Neural-network predictions for real and hypothetical materials (not first-principles results):

orthorhombic BaIrZn<sub>4</sub> (Pmma) was studied in ML-r2SCAN, where its optical dielectric constant (real part, 633 nm) equals -6.8.

orthorhombic La<sub>15</sub>FeNi<sub>2</sub> (Fmm2) was studied in ML-r2SCAN, where its absorption cross section per particle volume (C<sub>abs</sub>/V) for a small sphere immersed in water, 400 to 700 nm equals 15.5 μm²/μm³.

The (011) surface plane of orthorhombic Mn<sub>3</sub>Al<sub>2</sub>B<sub>2</sub> (Cmmm) was studied in ML-r2SCAN, where its isotropic surface stress f (tensile positive) equals 1.65 N/m.

orthorhombic V<sub>4</sub>CrAl<sub>3</sub> (Pmmm) was studied in ML-r2SCAN, where its lowest bulk plasmon energy equals 18.3 eV.